ML-r2SCAN predicts that CaMgPtSn (Amm2) has a ħω_p of 3.98 eV.
ML-r2SCAN predicts that Sr3Ag3Ga8 intermetallic (C2/m) has a ħω_p of 3.80 eV.
ML-r2SCAN gives the lanthanum rhodium gallium antimonide LaRh2GaSb (P4/nmm) a ħω_p of 3.64 eV.
ML-r2SCAN predicts that MnSi2 (manganese disilicide) (Cmcm) has a ħω_p of 2.41 eV.
ML-r2SCAN gives the palladium copper arsenide Pd2CuAs (Fm-3m) a ħω_p of 6.09 eV.
ML-r2SCAN gives Ta3Pt2Fe intermetallic (P4/mmm) a ħω_p of 5.01 eV.
ML-r2SCAN+rVV10 predicts that Ag2ZnAlSe4 (I-4) has a ħω_p of 2.07 eV.
ML-r2SCAN gives Hf6ZrSc2Fe2C8 (R3m) a ħω_p of 2.00 eV.
ML-r2SCAN predicts that the manganese cobalt boride MnCo3B4 (Pm) has a ħω_p of 2.32 eV.
ML-r2SCAN predicts that the yttrium magnesium germanide Y2MgGe2 (P4/mbm) has a ħω_p of 2.62 eV.
ML-r2SCAN gives the zirconium technetium iridium silicide Zr2TcIr3Si4 (P-4m2) a ħω_p of 3.74 eV.
ML-r2SCAN gives CaAuSb (P63/mmc) a ħω_p of 1.15 eV.
ML-r2SCAN gives Fe2Co3Rh4 intermetallic (P3) a ħω_p of 4.76 eV.
ML-r2SCAN, from the Fermi surface predicts that Y4GeS3 (R-3m) has a ⟨ħω_p⟩ of 3.76 eV.
ML-r2SCAN gives the iron arsenide Fe12As5 (R32) a ħω_p of 2.16 eV.
ML-r2SCAN gives Mg3LaGa intermetallic (C2/m) a ħω_p of 3.16 eV.
ML-r2SCAN predicts that Cr2Ni9Pd intermetallic (P4/mmm) has a ħω_p of 3.54 eV.
ML-r2SCAN predicts that the calcium rhodium arsenide CaRh4As2 (R-3m) has a ħω_p of 4.04 eV.
ML-r2SCAN, from the Fermi surface gives PdZn8 intermetallic (I4/mmm) a ⟨ħω_p⟩ of 8.36 eV.
ML-r2SCAN gives Hf4SiS (C2/m) a ħω_p of 3.29 eV.
ML-r2SCAN gives the lanthanum titanium nitride La2Ti2N3 (P-31m) a ħω_p of 3.04 eV.
ML-r2SCAN predicts that Mg2Ni2In intermetallic (Fm-3m) has a ħω_p of 5.66 eV.
ML-r2SCAN predicts that Sc6Bi5Cd intermetallic (Immm) has a ħω_p of 2.85 eV.
ML-r2SCAN predicts that Zr2PdAu (P4/mmm) has a ħω_p of 5.72 eV.